Estimates, from a fitted model

For each compound: ML-estimated band gap [electronvolts]; ML-estimated thermal conductivity [W/(m K)]
TmSb₂S₄ 1.33 0.97
Pn-3m K3PS12O40 4.62 1.80
Eu₁.₄Fe₀.₆GeS₄ 1.74 1.39
KCdAsO₃ 3.51 1.36
Sn₀.₀₁Ge₀.₉₉Te 0.65 1.68
Ga2Bi4Ta4S13 0.77 0.87
Br₂Nb₀.₉Se₂Ta₀.₁ 1.21 1.28
Cu₈Ge₂PtO₁₄ 1.92 4.05
praseodymium zinc selenide Pr₂ZnSe₄ 1.84 1.15
AgCdPS₄ 2.71 0.86
Ba₂CdTe₀.₉₅W₀.₀₅O₆ 3.44 2.90
Al0.6Ga0.4As0.3P0.7 2.23 16.3
NaGeAs 0.89 2.78
Nd3SnCuS7 2.20 0.91
Cs₂SnBr₀.₃Cl₅.₇ 4.37 0.69
Sn0.06Sr0.94Se 3.39 3.15
indium gallium phosphide In₀.₂Ga₀.₈P 2.24 20.0
HgS₀.₉₄Te₀.₀₆ 0.96 0.66
MgGa2Se3.92S0.08 2.89 2.02
strontium neodymium titanium oxide SrNd₂Ti₃O₁₀ 3.32 1.52
Ti0.75Tl2Pt2.25O9 1.73 4.33
RbHgBi₃As₄O₁₆ 3.12 1.12
Br₄Cu₂Hg 2.19 0.76
Fm-3m K0.97Rb0.03F 10.41 4.61
CaZnSeO 3.46 3.04
Cs3Bi1.4Sb0.6Cl9 2.88 0.299
CoP₅RuO₁₅ 2.40 3.46
Cu₀.₆₇₅In₀.₄₆₅Ga₀.₁₅₅Ge₀.₃₆₅S₂ 1.99 1.66
Ge₀.₆Sn₀.₄O 1.60 3.59
As₂Se₀.₂₅S₄.₇₅ 2.29 1.77
Eu₂ZnGe₂Se₆O 1.98 1.02
MgMnAs₂O₇ 3.78 3.46